formula, symmetry, functional, λ_dip (reflectance) [nm]
Sc5Ti, Cmmm, ML-r²SCAN, 475
Bi3Fe6MgPd28, P4/mmm, ML-r²SCAN, 562